Estimates for ideal, clean interfaces

When cubic CoAl(110) on top of hexagonal CdSe(10-10) is calculated with ML-predicted r2SCAN+rVV10 (remark: this method failed a lab check: work of separation), the ideal work of separation (W_sep) is 1.2 J/m^2.
When body-centered tetragonal In(110) on top of orthorhombic RuGa2(001) is calculated with ML-predicted r2SCAN+rVV10 (remark: this method failed a lab check: work of separation), the ideal work of separation (W_sep) is 1.99 J/m^2.
We ran ML-predicted r2SCAN+rVV10 on tetragonal Mo2B(211) on top of cubic PbSe(110) (remark: this method failed a lab check: work of separation) and found that its ideal work of separation (W_sep) is 1.93 J/m^2.
When the Li3PO4(110)–Sb(0001) interface is calculated with ML-predicted r2SCAN+rVV10 (remark: this method failed a lab check: a work of adhesion's change between two substrates), the separation work is 0.24 J/m^2.